Approximate values from a learned model (not simulated directly):

Task: estimate the ML-r²SCAN+rVV10 with HSE06 band edges result for Mg(0001) on a rock salt-type NaF(001) substrate.
Answer: n-type Schottky barrier 2.52 eV

Task: estimate the ML-r²SCAN+rVV10 result for amorphous Ba₀.₃₆Te₀.₃₆Sb₀.₁₇As₀.₁₁ (remark: a learned potential made the glass).
Answer: tensile modulus 27.1 GPa

Task: estimate the ML-r²SCAN+rVV10 result for ZnRhPtSb₂ (space group I4̄m2).
Answer: plasma frequency ω_p 4.86 eV

Task: estimate the ML-DFT-r2SCAN result for Ti₂MgB₂ (space group Cmmm).
Answer: heat of formation -0.63 eV per atom